Surrogate-model predictions

Compound  Functional  Remark  Work of separation [J/m²]
cubic Mo(110)/tetragonal Ti4O5(001) stack  ML-r²SCAN+rVV10  -  2.91
hexagonal ThNi2(0001)/rhombohedral Ti5Al2C3(0001) stack  ML-r²SCAN+rVV10  -  4.74
tetragonal Nb4N5(001)/orthorhombic ZnO2H2(001) stack  ML-r²SCAN+rVV10  this method failed a lab check: work of separation  1.57
cubic MgSe(100)/rhombohedral NaHoS2(10-14) stack  ML-r²SCAN+rVV10  -  1